compound	space group	case	theory	remark	result
C7H12LiNO3S	C2	-	ML-r²SCAN+rVV10	-	mean electron effective mass 4.1 electron masses
ErSiO	R$\bar{3}$m	-	ML-r2SCAN	-	formation energy -2.43 eV per atom
film of a-B$_{0.5}$La$_{0.5}$O$_{0.91}$N$_{0.39}$ on InGaAs$_{2}$	-	-	ML-r²SCAN with hybrid band edges	a learned potential made the glass; this method failed a lab check	electron barrier 2.83 eV
Zr$_{2}$Sc$_{3}$N	P$\bar{3}$m1	-	ML-r²SCAN+rVV10	-	bulk modulus 90 GPa
a-Al$_{28.2}$Si$_{6.9}$Sc$_{3.5}$O$_{61.4}$	-	-	ML-r2SCAN	a learned potential made the glass	formation energy -3.14 eV/atom
SrZn$_{2}$P$_{2}$	P$\bar{3}$m1	-	ML-r²SCAN+rVV10	-	mean lattice thermal conductivity with one isotope of each element at 300 K by the Boltzmann equation in r2SCAN 8.0 W/(m K)
YIn17Al6O36	P1	In vacancy	ML-HSE06	further charges may be stable	transition level above valence band (+1/0) 1.10 eV
Rb$_{2}$NiCl$_{4}$	Imma	-	ML-HSE06	-	predicted band gap 4.06 eV
Sr$_{0.5}$Pb$_{0.5}$SnO$_{3}$/BaZr$_{0.5}$Sn$_{0.5}$O$_{3}$ heterojunction (substrate: KTaO$_{3}$(001))	-	-	an ML model of a dielectric-dependent hybrid with spin–orbit coupling	this method failed a lab check	hole barrier from the first layer into the second 0.97 eV
LiHoTe$_{2}$	Fd$\bar{3}$m	point defect Mg$_{\mathrm{Ho}}$	ML-r²SCAN+rVV10 with HSE06 band edges	further charges may be stable; 4f levels left out	transition level above valence band (0/-1) 0.03 eV
HfZr3O8	I-42m	Hf and Zr on each other's sites, charge: 0	ML-r2SCAN	-	energy to exchange two nearby atoms 0.01 eV
zinc metastannate	Pnma	vacancy-mediated zinc self-diffusion, ion charge: 2, path: the easiest	ML-r²SCAN on a learned potential's paths	-	migration barrier 1.97 eV
Ti$_{2}$Cu$_{7}$GeB$_{7}$	P6$_{3}$	(21$\bar{3}$1) slab	an ML model of the study of adsorption in HSE06 (starting from r²SCAN+rVV10's structures)	-	adsorption energy of CO by HSE06 -1.40 eV
ErV2O4	Pnma	(121) surface	ML-r2SCAN	-	surface energy 1.70 J/m²
V$_{4}$S$_{7}$	R3	(3$\bar{1}$$\bar{2}$1) slab	ML-r2SCAN	-	work function 5.51 eV
SiGe (Ge fraction 0.90625)/InGaP (In fraction 0.5) heterojunction (substrate: GaAs(001))	-	-	ML-HSE06 with spin–orbit coupling	this method failed a lab check	electron barrier from the first layer into the second 0.19 eV